ML estimates (not simulated directly):

formula & theory & remark & formation energy [eV/atom] \\
\hline
amorphous cobalt-tantalum-silicon alloy (77 at.% Co, 8 at.% Ta and 15 at.% Si) & ML-r²SCAN & a learned potential made the glass & -0.05 \\
amorphous gold-iron-phosphorus alloy (42 at.% Au, 37 at.% Fe and 21 at.% P) & ML-r²SCAN & a learned potential made the glass & -0.03 \\
amorphous gallium-indium-antimony alloy (71 at.% Ga, 10 at.% In and 19 at.% Sb) & ML-r2SCAN+rVV10 & a learned potential made the glass & 0.11 \\
a-Al$_{19.1}$Si$_{18.4}$O$_{56.9}$N$_{5.6}$ & ML-r2SCAN+rVV10 & a learned potential made the glass & -2.86 \\
amorphous cobalt-zirconium-hafnium alloy (57 at.% Co, 23 at.% Zr and 20 at.% Hf) & ML-r²SCAN & a learned potential made the glass & -0.11 \\
a-Nb$_{13.9}$Ta$_{8.3}$Zr$_{7.4}$O$_{70.4}$ & ML-r2SCAN+rVV10 & a learned potential made the glass & -3.08 \\
amorphous indium-tellurium-sulfur (12 at.% In, 67 at.% Te and 21 at.% S) & ML-r2SCAN+rVV10 & a learned potential made the glass & -0.07 \\
a-Si$_{29}$Zr$_{11.8}$O$_{14.2}$N$_{45}$ & ML-r2SCAN+rVV10 & a learned potential made the glass & -1.66 \\
amorphous barium-carbon-nitrogen-hydrogen (36 at.% Ba, 32 at.% C, 11 at.% N and 21 at.% H, density 1.934 g/cm³) & ML-r2SCAN+rVV10 & a learned potential made the glass & -0.61 \\
a-Al$_{3}$N$_{2}$ (density 2.464 g/cm³) & ML-r2SCAN+rVV10 & a learned potential made the glass & -1.21 \\
amorphous Si78Ta18B4 oxynitride with 14% N & ML-r2SCAN+rVV10 & a learned potential made the glass & -2.63 \\
amorphous Sb61Zn14Se25 & ML-r2SCAN+rVV10 & a learned potential made the glass & -0.09 \\